Estimates, from a fitted model

Columns: ML-estimated fusion temperature [K]; ML-estimated thermal conductivity λ [W/(m K)]; ML-estimated Debye characteristic temperature [K]
NaFe, 770 19.4 229
CsMgI3, 780 0.465 111
MoSi3, 1900 15.9 716
LiTcO4, 720 2.77 304
MnCoDy2, 1200 6.4 223
CsAs1.4Se0.3S0.2, 950 0.61 134
YP2, 1700 3.45 408
MgCd6Te4Se3, 1300 1.43 169
Ni0.2V0.8, 1600 13.1 439
Nb2RuSe7, 1300 2.84 216
NiGa2, 1100 73 341
Rb2MgF4, 1100 2.01 338
Ta7Zn, 2300 16.6 265
LiCeSeN, 1600 4.96 321
CeGa3, 1500 15.5 277
Cs3ErCl6, 1100 0.67 148
Rb3EuCl6, 980 1.08 153
In3Al5O12, 2200 8.9 637
Hf2CN4 (Fd-3m), 1900 4.65 291
SrCu4SiGe2S9, 1200 0.74 320
BH9C3 (P4_2/n), 280 3.65 331
Te2Ir0.402Rh0.268, 1400 2.86 247
Na2TiO3, 1300 2.85 469
Ce2Cd3Ga (P6_3/mmc), 1100 3.77 195
EuIn3, 1200 24.1 180
LaO, 2700 42.8 357
Ni0.19Zn0.81O (Fm-3m), 1900 5.9 503
NaCTeN, 580 1.96 163
Sr3B2Pd2F16, 950 1.45 298
LuSc2Mn2, 1300 3.46 266
Na3TeF7, 740 1.02 291
MnGa2, 1100 11.8 378